Machine-learning estimates for possibly hypothetical materials (not first-principles results)

[ML-r2SCAN+rVV10 with HSE06 band edges] Fe(110) on SnO2(101) (rutile structure): Ec − EF at the interface = -0.20 eV
[ML-r2SCAN] In2Ta4O11 (R-3c, No. 167): estimated VBM–CBM gap = 1.38 eV
[ML-r2SCAN+U] Co(VO)2(PO4)2 (P21/c, No. 14): G-modulus = 59 GPa
[ML-r2SCAN with HSE06 band edges] ZrPt3 on GaAs(001) (remark: this method failed a lab check): Ec − EF at the interface = 0.63 eV
[ML-r2SCAN with HSE06 band edges] Rb2ZnH4 (Pnma), Li on Zn's site (remark: further charges may be stable): ε(−/0) − Ev = 1.82 eV
[ML-r2SCAN with hybrid band edges] Hf0.8Si0.2O1.45N0.36/InAs interface (remark: a learned potential made the glass; this method failed a lab check): conduction-edge offset (barrier for electrons) = 3.19 eV
[ML-r2SCAN and HSE06] WSb6O12 (R3): static relative permittivity = 19.4
[ML-r2SCAN+rVV10 with HSE06 band edges] Pnnm RuSb2(010) on Fm-3m PbS(100), fit 2: valence band lineup (RuSb2 measured from PbS) = -0.28 eV
[ML-r2SCAN+rVV10] Cu8Hg4AuSi3Te8Se8 (C2): G-modulus = 19.2 GPa
[ML-r2SCAN] GdZrO4 (P21/c, No. 14): average lattice thermal conductivity κL at 300 K without isotope scattering (Boltzmann transport equation, r2SCAN) = 3.7 W m-1 K-1
[ML-r2SCAN] Sr2HfSi2O8 (P4bm, No. 100), Si/Hf site exchange, charge: 0: E_f (close antisite pair) = 3.05 eV
[an ML model of the study of adsorption in HSE06+D4 (starting from r2SCAN's structures)] titanium monotelluride (P63/mmc, No. 194), (10-10) surface: HSE06+D4 adsorption energy of sulfur = -2.11 eV